Task: estimate the ML-r2SCAN meta-GGA result for trigonal Pt4Co9Sr3C12 in P3m1.
Answer: average volume per atom 12.0 Å3/atom

Task: estimate the ML-r2SCAN+rVV10 result for monoclinic Pu2Br5 in P21/m.
Answer: average volume per atom 30.8 Å3/atom

Q: What does ML-r2SCAN+rVV10 give for monoclinic TiZrF8 in C2/c?
A: The average volume per atom is 12.2 Å3/atom.

Q: What does ML-r2SCAN meta-GGA give for rhombohedral AlYS3 in R-3?
A: The average volume per atom is 21.3 Å3/atom.